formula, functional, unrelaxed W_sep [J m-2]
1L PtSe2/Al(110) interface, ML-r2SCAN+rVV10, 0.85
1L MoSi2N4/Sn(100) interface, ML-r2SCAN+rVV10, 0.32
1L TiS3/Cd(0001) interface, ML-r2SCAN+rVV10, 0.56
1L GaSe/VTe2 interface, ML-r2SCAN+rVV10, 0.25
1L ZrSe2/Bi(0001) interface, ML-r2SCAN+rVV10, 0.33
monolayer MoSSe (S side down) on Ru(10-10), ML-r2SCAN+rVV10, 1.81
1L ZrS2/In(101) interface, ML-r2SCAN+rVV10, 0.57
1L PtTe2/As(0001) interface, ML-r2SCAN+rVV10, 0.30
1L SnO/VSe2 interface, ML-r2SCAN+rVV10, 0.24
monolayer InSe on Ru(11-20), ML-r2SCAN+rVV10, 4.27
1L PtSe2/VSe2 interface, ML-r2SCAN+rVV10, 0.30
monolayer HfSe2 on VTe2, ML-r2SCAN+rVV10, 0.27
monolayer WSi2N4 on Pb(110), ML-r2SCAN+rVV10, 0.29
monolayer WS2 on Cu(110), ML-r2SCAN+rVV10, 0.97
monolayer Sb2Te3 on Y(10-10), ML-r2SCAN+rVV10, 4.77
1L α-In2Se3 (tetrahedral In down)/Ta2Se interface, ML-r2SCAN+rVV10, 0.31
1L GaTe/ZrN(100) interface, ML-r2SCAN+rVV10, 1.00
1L WS2/As(0001) interface, ML-r2SCAN+rVV10, 0.27
1L ZrNCl/Pd(100) interface, ML-r2SCAN+rVV10, 0.57
1L h-BN/IrTe2 interface, ML-r2SCAN+rVV10, 0.25
1L antimonene/CoSi2(111) interface, ML-r2SCAN+rVV10, 0.79
1L SnS2/Al(111) interface, ML-r2SCAN+rVV10, 6.66
1L BiOCl/AuIn2(111) interface, ML-r2SCAN+rVV10, 0.27
monolayer SnSe2 on TiN(110), ML-r2SCAN+rVV10, 3.55
1L ZrS2/1T-TaS2 interface, ML-r2SCAN+rVV10, 0.25
1L ZrSe2/AuAl2(111) interface, ML-r2SCAN+rVV10, 0.85
1L PdSe2/VSe2 interface, ML-r2SCAN+rVV10, 0.29
1L α-In2Se3 (octahedral In down)/Ag(111) interface, ML-r2SCAN+rVV10, 0.87
1L MoSi2N4/Ni(111) interface, ML-r2SCAN+rVV10, 0.52
monolayer TiS3 on Au(100), ML-r2SCAN+rVV10, 0.71
1L phosphorene/Sb(0001) interface, ML-r2SCAN+rVV10, 0.31
monolayer antimonene on Ti(11-20), ML-r2SCAN+rVV10, 5.58